{"compound": "MoPt2Si3 deposited on AlN(0001)", "method": "ML-r²SCAN with HSE06 band edges", "remark": "this method failed a lab check", "φBn [eV]": 2.83}
{"compound": "ScIr2 deposited on Ga2AsP(110)", "method": "ML-r²SCAN with HSE06 band edges", "remark": "this method failed a lab check", "φBn [eV]": 0.88}
{"compound": "Cd deposited on GaN(0001)", "method": "ML-r²SCAN with HSE06 band edges", "remark": "this method failed a lab check", "φBn [eV]": 0.72}
{"compound": "TiB deposited on AlGaN2(0001)", "method": "ML-r²SCAN with HSE06 band edges", "remark": "this method failed a lab check", "φBn [eV]": 1.14}
{"compound": "ZrCr2 deposited on AlN(000-1)", "method": "ML-r²SCAN with HSE06 band edges", "remark": "this method failed a lab check", "φBn [eV]": 1.73}
{"compound": "Nb3Au2 deposited on GaN(000-1)", "method": "ML-r²SCAN with HSE06 band edges", "remark": "this method failed a lab check", "φBn [eV]": 1.02}
{"compound": "YCu5 deposited on GaN(000-1)", "method": "ML-r²SCAN with HSE06 band edges", "remark": "this method failed a lab check", "φBn [eV]": 0.63}
{"compound": "HfAl3 deposited on β-Ga2O3(100)", "method": "ML-r²SCAN with HSE06 band edges", "remark": "this method failed a lab check", "φBn [eV]": 0.00}
{"compound": "Cr3B4 on AlGaN2(0001)", "method": "ML-r²SCAN with HSE06 band edges", "remark": "this method failed a lab check", "φBn [eV]": 1.99}
{"compound": "Ti3Pd5 deposited on 4H-SiC(0001)", "method": "ML-r²SCAN with HSE06 band edges", "remark": "this method failed a lab check", "φBn [eV]": 1.42}
{"compound": "HfNi2Si2 deposited on AlAs(110)", "method": "ML-r²SCAN with HSE06 band edges", "remark": "this method failed a lab check", "φBn [eV]": 0.86}
{"compound": "ScAu on SiGe(001)", "method": "ML-r²SCAN with HSE06 band edges", "remark": "this method failed a lab check", "φBn [eV]": 0.30}